ML-r²SCAN+rVV10 with HSE06 band edges gives Fm-3m SrO(100) on F-43m GaP(110) a valence band discontinuity ΔE$_v$ (positive if higher in SrO) of -1.2 eV.
ML-DFT (r2SCAN) gives amorphous In34Ga33Fe29Mg4 oxide (remark: a learned potential made the glass) a DC dielectric constant of 14.